Estimates for ideal, clean interfaces

According to ML-predicted r2SCAN+rVV10, Sc-terminated ScB2(0001) covered by TiN(001) (remark: this method has passed no lab check, and failed one on pairs that react) has a work of separation of 2.04 J/m². According to ML-predicted r2SCAN+rVV10, a WSi2(110)/MoO3(100) stack (remark: this method failed a lab check: work of separation) has a work of separation of 1.73 J/m². According to ML-predicted r2SCAN+rVV10, an Al(110)/Cu(100) stack has a work of separation of 2.65 J/m². According to ML-predicted r2SCAN+rVV10, P-3m1 HfTe2(0001) on P-3m1 Ag2BaS2(0001) (remark: this method failed a lab check: work of separation) has a work of separation of 0.53 J/m².